Estimates, from a fitted model

# ML-estimated enthalpy of formation [eV/atom]; ML-estimated thermal conductivity [W/m·K]
BrCa<sub>2</sub>EuH<sub>4</sub>O<sub>5</sub> is -2.28 3.08
YMg2Fe3O8 (space group P4/mmm) is -2.50 5.3
P<sub>5</sub>Sn<sub>3</sub> is -0.13 11.2
CuGa<sub>2</sub>O<sub>4</sub> is -1.85 6.2
LaLi<sub>2</sub> is -0.02 13.1
GdNi<sub>0.75</sub>Co<sub>0.25</sub>O<sub>2.968</sub> is -2.54 3.52
CrCuLi<sub>3</sub>O<sub>10</sub>Tm<sub>3</sub> is -2.75 2.16
BHf<sub>2</sub>Se is -1.19 21.9
Ti7Sn is -0.21 6.8
GeH<sub>2</sub>O<sub>3</sub> is -1.49 5.3
Cl<sub>14</sub>Cs<sub>6</sub>ILa<sub>2</sub>Rb is -2.29 0.415
ScZn3 is -0.39 40.2
CuI2 is -0.23 1.48
Au<sub>31</sub>V<sub>9</sub> is -0.03 15.9
Co3In7 is -0.06 11.8
Gd<sub>4</sub>Pd<sub>3</sub>O<sub>9.58</sub>S<sub>0.2</sub> is -2.59 3.36
TiSb3 is -0.36 7.0
Cr<sub>0.97</sub>Re<sub>0.03</sub>O<sub>2</sub> (space group P4<sub>2</sub>/mnm) is -2.09 12.3
Br<sub>4</sub>CeO<sub>12</sub> is -0.52 1.65
AuO<sub>2</sub> is 0.06 18.8
Br<sub>8</sub>I<sub>2</sub>Mn<sub>3</sub> is -0.81 0.89
Na5Al3H14 (space group P4/mnc) is -0.21 3.75
Br<sub>12</sub>Dy<sub>3</sub>Sm is -2.18 0.61
BaO<sub>4</sub>Tb<sub>2</sub> is -3.63 1.98
Ca<sub>2</sub>CoCr<sub>2</sub>Te<sub>6</sub> is -0.79 0.98
Hf6ZnCoSb3 is -0.63 8.3
Gd<sub>3</sub>K<sub>3</sub>MoN<sub>6</sub> is -1.01 2.85
Al<sub>4</sub>La is -0.39 29.9
Na<sub>3</sub>Pd<sub>2</sub> is -0.17 77
BaCdSe<sub>2</sub> (space group Pmc2<sub>1</sub>) is -1.50 0.87
B<sub>5</sub>Na<sub>3</sub>O<sub>9</sub> is -2.57 2.92
P<sub>2</sub>S<sub>3</sub> (space group P2<sub>1</sub>/c) is -0.25 2.90